# A fitted model's guesses for materials that may not exist

Formula	Symmetry	System	Method	Isochoric heat capacity [MJ/(m³ K)]
KTl(SeO$_4$)$_2$	R$\bar{3}$	T/K = 300	ML-r²SCAN	2.0
Mn$_2$SnSiO$_6$	Pna2$_1$	T/K = 300	ML-r²SCAN+U	2.6
Li5Mn4Zn15O16	C2/c	at 300 K	ML-r²SCAN+U	3.0
YLiMo2O8	C2/m	at 300 K	ML-r²SCAN	2.4
BiInIrO6	P-31c	at 300 K	ML-r²SCAN	2.5
PaOI$_3$	C2/m	T/K = 300	ML-r²SCAN+rVV10	1.1
TeP2O6	P-31m	at 300 K	ML-r²SCAN+U	2.3
RaYZr$_4$N$_7$	P6$_3$mc	T/K = 300	ML-r²SCAN	2.2
Cu$_4$MoO$_5$	I$\bar{4}$	T/K = 300	ML-r²SCAN	2.5
CaMgInSiSb	P3m1	T/K = 300	ML-r²SCAN	1.5
Sr$_3$RhO$_6$	Pmma	T/K = 300	ML-r²SCAN	2.3
CsFeTe$_2$	C2/m	T/K = 300	ML-r²SCAN+rVV10	1.1
AgHg$_2$AuSiSeS$_4$	P2$_1$	T/K = 300	ML-r²SCAN+rVV10	1.6
Ga7BSe20	Cm	at 300 K	ML-r²SCAN+rVV10	1.5
Ta$_2$N$_3$F	C2/m	T/K = 300	ML-r²SCAN	2.3
Ba$_2$NiSe$_3$	Pnma	T/K = 300	ML-r²SCAN+rVV10	1.4
BaIn$_2$F$_8$	C2/m	T/K = 300	ML-r²SCAN	2.8
La$_6$NiGe$_2$S$_{14}$	P3	T/K = 300	ML-r²SCAN	1.6
CaCd$_2$Se$_3$	Immm	T/K = 300	ML-r²SCAN	1.7
DyAsO4	I41/amd	at 300 K	ML-r²SCAN	2.3
Sr4SnSe5	I4	at 300 K	ML-r²SCAN+rVV10	1.3
Mn$_2$Cu(SeO$_3$)$_3$	P$\bar{1}$	T/K = 300	ML-r²SCAN+U	2.3
MgGa$_2$S$_4$	I$\bar{4}$	T/K = 300	ML-r²SCAN	1.6
Mg$_6$GeS$_8$	Fm$\bar{3}$m	T/K = 300	ML-r²SCAN	2.0
K$_2$Hg$_5$Ge$_2$S$_{10}$	P$\bar{4}$3n	T/K = 300	ML-r²SCAN	1.5
InHfSbO$_6$	P4$_2$nm	T/K = 300	ML-r²SCAN	2.5
LaAlTeO$_6$	P312	T/K = 300	ML-r²SCAN+U	2.3
MgPtF$_6$	R$\bar{3}$	T/K = 300	ML-r²SCAN+U	2.7
Ba$_2$BiScS$_5$	Cmc2$_1$	T/K = 300	ML-r²SCAN+rVV10	1.5
LiGaV$_2$O$_7$	C2	T/K = 300	ML-r²SCAN	2.6
BaSrSi2As4O16	Cm	at 300 K	ML-r²SCAN	2.2
Cu$_2$AsP$_3$H$_{24}$	C222$_1$	T/K = 300	ML-r²SCAN+rVV10	1.9